Please note that all values here are machine-learned estimates of the indicated method's results, not actual calculations or measurements. Some random noise has been added.

Question: For an interface holding C at a dose of 5.9e14 cm^-2 between Al3Sc(111) and MgF2(110) (rutile structure) (remark: this method failed a lab check: a work of adhesion's change between two substrates), what is the interfacial work of separation (both surfaces relaxed, impurity retained by the one that binds it more strongly) in ML-estimated r2SCAN+rVV10? Answer: 1.0 J/m².
With exchange and correlation described by ML-estimated HSE06, the neutral-state binding energy for the first-neighbour pair formed by an interstitial Nb atom and a single Na interstitial in hexagonal La2O3 is about 0.6 eV.
Applied to N at a site normally held by Si sitting between the ScGe (CrB type) film and the Si(001) surface (remark: an idealized interface), ML-estimated r2SCAN gives the segregation energy (final minus initial energy as the dopant leaves the semiconductor interior for the best interface site) as -3.6 eV.
System: H on the O sublattice and the C interstitial on neighbouring sites in In2O3; functional: ML-estimated HSE06; binding energy (neutral pair relative to its separate neutral parts, positive if bound): 0.4 eV.
ML-estimated HSE06 | GaSb containing one Ta atom in place of a host Ga atom and the B interstitial as nearest neighbours | pairing energy (isolated neutral defects minus neutral pair, positive if bound) | 2.3 eV
In the ML-estimated HSE06 description of the 1NN complex of Sr occupying one Ge site with one Ag atom in place of a host Si atom in SiGe (F-43m), the pair binding energy (neutral charge states, negative if unbound) is 1.9 eV.
[ML-estimated r2SCAN] The dopant segregation energy (best interface site relative to the semiconductor interior, negative if the interface is preferred) for the Pd interstitial at the interface between HfRu and Si(001) (remark: an idealized interface) is -1.43 eV.
The table lists the ML-estimated HSE06 sequential binding energy (energy with which the preformed neutral cluster holds one further neutral interstitial) for the complex formed when Ag at an interstitial site joins the vacancy-dopant cluster Se2V in silicon as 4.0 eV.
The ML-estimated HSE06 number for the pairwise binding energy of a complex of Ag at a site normally held by Si and Cu at an interstitial site at nearest-neighbour separation in Si (remark: all defects neutral) is 1.9 eV.
The ML-estimated HSE06 number for the binding energy of Ta at an interstitial site with Au on the Si sublattice as its nearest neighbour in SiGe, ordered as zinc blende (the real alloy is random) (remark: all defects neutral) is about 2.0 eV.
With ML-estimated r2SCAN, the interfacial work of separation for an overlayer of Pd(111) on Si3N4(10-10) (β-silicon nitride structure) with 3.4 atoms of Al per square nanometre at the buried interface (remark: not checked against measurements) is about 3.3 J/m2.
Going by ML-estimated r2SCAN+rVV10, the relaxed work of separation (cost per unit area of detaching the film, with the impurity on the more favourable face) for Cu(001)/B-ended TiB2(0001) (aluminium diboride structure) with Cr at a dose of 7.6e14 cm^-2 between film and substrate (remark: this method has passed no lab check, and failed one on pairs that react) should be 3.8 J/m².
The ML-estimated r2SCAN result for the segregation energy (dopant energy at the best interface site minus that inside the semiconductor) of an extra Zn atom between lattice sites at the plane of contact between amorphous AlO1.29N0.14 and Si(001) (remark: an idealized interface; a learned potential made the glass) is about -0.7 eV.
For H on the N sublattice directly beside interstitial Ni in BN (P63/mmc), the binding energy (separated minus paired, all defects neutral) expected from ML-estimated HSE06 is 5.8 eV.
Property: relaxed work of adhesion; system: Cu(111) on Li2SiO3(100) (lithium metasilicate structure) with S at a coverage of 1/2 ML trapped beneath the film (remark: not checked against measurements); ML-estimated r2SCAN value: 0.25 J/m².
ML-estimated r2SCAN predicts the segregation energy (minimum dopant energy over interface sites minus its energy within the semiconductor) for C at an interstitial site at the V3Ge/SiGe(001) interface (remark: an idealized interface) to be about -2.8 eV.
